Machine-learning estimates, not calculations

Crystal; Method; Remark; Work of separation W_sep [J m⁻²]
cubic HoTe(100) with a cubic Nb₃Ge(110) overlayer; surrogate r2SCAN+rVV10; -; 2.21
Pmmm KAuO2(001) on P3121 BaZnO2(10-10); surrogate r2SCAN+rVV10; -; 0.69
P-3m1 Li2CeN2(0001) on Fm-3m Rb2TeCl6(111); surrogate r2SCAN+rVV10; -; 0.81
orthorhombic LaRh(111) with a cubic TiW(110) [bcc (110)] overlayer; surrogate r2SCAN+rVV10; -; 3.13
hexagonal Zr(0001) with a bcc Mo(100) overlayer; surrogate r2SCAN+rVV10; -; 4.78
hexagonal BN(0001) with a CaFe2O4-type SrIn₂O₄(100) overlayer; surrogate r2SCAN+rVV10; -; 0.37
orthorhombic YSi(001) with a tetragonal YSi₂(001) overlayer; surrogate r2SCAN+rVV10; -; 1.87
orthorhombic Rh₂O₃(001) with an orthorhombic CaTiO₃(001) overlayer; surrogate r2SCAN+rVV10; -; 2.73
Fm-3m Co2MnSi(111) on C2/m Zn2V2O7(110); surrogate r2SCAN+rVV10; this method failed a lab check: work of separation; 1.99
P6/mmm YSi2(11-20) on P21212 Pd7Se4(010); surrogate r2SCAN+rVV10; -; 2.58
cubic BaF₂(111) with a Cu3Au-type PaIr₃(111) overlayer; surrogate r2SCAN+rVV10; this method failed a lab check: work of separation; 0.93
I4/mcm Pt3Ge(211) on P63/mmc Lu(0001); surrogate r2SCAN+rVV10; -; 4.99
tetragonal Hf₂Si(101) with a CsCl-type NdZn(100) overlayer; surrogate r2SCAN+rVV10; -; 2.9
Cmcm YGe3(010) on C2/m Ni3Sn4(001); surrogate r2SCAN+rVV10; -; 2.16
tetragonal InGaAs₂(100) [zincblende (110)] with an orthorhombic Ti₃B₄(001) overlayer; surrogate r2SCAN+rVV10; this method failed a lab check: work of separation; 2.2
trigonal BaMg₂Sb₂(101̄1) with a tetragonal Ti₂N(210) overlayer; surrogate r2SCAN+rVV10; this method failed a lab check: work of separation; 1.49
Pu2C3-type Y₂C₃(110) with a body-centered tetragonal In(110) overlayer; surrogate r2SCAN+rVV10; -; 1.77
fcc Rh(100) with an orthorhombic IrGe(011) overlayer; surrogate r2SCAN+rVV10; -; 3.64
hexagonal Tm(101̄1) with an orthorhombic YGe(010) overlayer; surrogate r2SCAN+rVV10; -; 2.43
trigonal SrMg₂Sb₂(0001) with an orthorhombic CuTe(001) overlayer; surrogate r2SCAN+rVV10; this method failed a lab check: work of separation; 0.45
MoSi2-type OsAl₂(001) with a hexagonal Mg(0001) overlayer; surrogate r2SCAN+rVV10; this method failed a lab check: work of separation; 1.83
P4/nmm ZrSiS(001) on I-43d Y2C3(100); surrogate r2SCAN+rVV10; -; 1.5
cubic Co₂MnSi(110) with a fcc Pd(111) overlayer; surrogate r2SCAN+rVV10; -; 4.37
Imma BaAg2(011) on I-42d MgSiAs2(101); surrogate r2SCAN+rVV10; this method failed a lab check: work of separation; 1.13